ML estimates for possibly hypothetical materials (not first-principles results).

Calculations on a (110)-oriented surface of tetragonal KZn2GaSe4 [I-42m] with ML-r2SCAN yield a surface energy σ of 0.32 J/m².
Calculations on an isolated Ga solute atom in fcc Pt with ML-r2SCAN yield a solution enthalpy referenced to the pure solute element of -1.84 eV.
With ML-r²SCAN+rVV10, we obtain for amorphous lanthanum zirconium sodium oxide (Zr/(La+Zr+Na) = 0.45, Na/(La+Zr+Na) = 0.07) (remark: a learned potential made the glass) an elastic modulus (E) of 97 GPa.
Calculations on monoclinic Sc2Hf2O7 [C2/m] with ML-r2SCAN yield a hole effective mass of 2.60 m₀.
Calculations on F-43m BeTe(110) on Pnma TiSi(110) with ML-r²SCAN+rVV10 (remark: this method failed a lab check) yield a work of separation of 1.08 J/m².
Calculations on Fm-3m Ar(111) on R-3m TlBiS2(10-14) with ML-r²SCAN+rVV10 with HSE06 band edges yield a VBM of Ar relative to TlBiS2 of -6.30 eV.
Calculations on I41/amd HfSiO4(101) on P63mc ZnO(11-20) with ML-r²SCAN+rVV10 (remark: this method failed a lab check) yield a work of separation of 1.45 J/m².
Calculations on the interchange of one Co atom and one Ge atom in trigonal La3Co2Ge3 [P-3m1] (charge: 0) with ML-r2SCAN yield a formation energy of a pair of neighbouring anti-site defects of 1.37 eV.
With ML-r²SCAN+D4, we obtain for orthorhombic CoNi3P2 [Ibam] a predicted energy band gap of 0.00 eV.
Calculations on an I-4 Ni3P(101)/Cmcm BaSn(010) stack with ML-r²SCAN+rVV10 (remark: this method failed a lab check) yield a work of separation of 1.66 J/m².
Calculations on rhombohedral SnP2Te3S3 [R3] with ML-r²SCAN+rVV10 (remark: without LO-TO splitting) yield a highest optical phonon frequency at Γ of 513 cm-1.
Calculations on a (131)-oriented surface of orthorhombic Re5La6 [Cmmm] with an ML model of the study of adsorption in HSE06+D4 (starting from r²SCAN's structures) yield an energy of adsorption of hydrogen from D4-corrected HSE06 of -1.08 eV.
With ML-r2SCAN, we obtain for CeBiNSe2 [R3] an ion-clamped dielectric constant (r²SCAN) of 14.9.
With ML-HSE06+SOC, we obtain for In0.8125Al0.1875P0.4375Sb0.5625/In0.0625Al0.0625Ga0.875Sb on InP(001) (remark: this method failed a lab check) a CBM of In0.0625Al0.0625Ga0.875Sb relative to In0.8125Al0.1875P0.4375Sb0.5625 of 0.25 eV.
Calculations on bilayer HfTe2 with ML-r²SCAN+rVV10 (remark: this method failed a lab check) yield a work of separation of 0.310 J/m².
With ML-r²SCAN with HSE06 band edges, we obtain for Ti5Sn3 in contact with GaN(0001) (remark: this method failed a lab check) a Schottky barrier to the conduction band of 0.31 eV.